ML estimates for materials that may not exist (not simulated directly).

We ran ML-r2SCAN with HSE06 band edges on phosphorus substituting for selenium in Ca$_{3}$SeS$_{2}$ in P$\bar{3}$m1 (in the growth that favours it most) (remark: further charges may be stable) and found that its formation energy with Fermi level in mid gap is 0.61 eV. When Cl on O's site in KMgP3O9 in P-6c2 (in the growth that favours it most) is calculated with ML-r2SCAN with HSE06 band edges (remark: further charges may be stable), the formation energy with Fermi level in mid gap is 1.98 eV. When zirconium substituting for yttrium in Y$_{2}$O$_{3}$ in Pnma (in the growth that favours it most) is calculated with ML-r2SCAN with HSE06 band edges (remark: further charges may be stable), the formation energy with Fermi level in mid gap is -1.13 eV. We ran ML-r2SCAN with HSE06 band edges on N on O's site in BaGa2Si2O8 in C2/c (in the growth that favours it most) (remark: further charges may be stable) and found that its formation energy with Fermi level in mid gap is 2.62 eV.